Estimates, from a fitted model

Columns: ML-estimated bulk modulus B [GPa]; ML-estimated mean atomic volume [Å³]; ML-estimated Debye temperature [K]
Te0.05Se0.95: 15.5 27.7 154
PrPd2B2C (I4/mmm): 173 13.04 374
ZnCrS₄: 52 19.43 328
Cs₀.₉₂K₀.₀₈F: 25.0 26.7 175
CeGaRu: 94 19.87 213
Zn(BrO₃)₃: 23.5 15.06 248
Cd8Sn3Ge (Fm-3m): 49.9 24.6 180
Mg(ClO₃)₂: 21.3 14.12 315
CGe₀.₄Re₂Si₀.₆Tb: 194 15.42 323
Pr₂TmTaO₇: 145 13.93 412
TbMgO₃: 158 11.48 496
NaN (Immm): 31.4 14.61 384
Mo₄Dy₂Sc₃N₃: 157 15.79 377
SrBi₂O₄: 26.5 18.19 201
PrHo₂ZnSn₂: 63 26.3 258
Zn₀.₉₄Mg₀.₀₆F₂: 100 11.51 418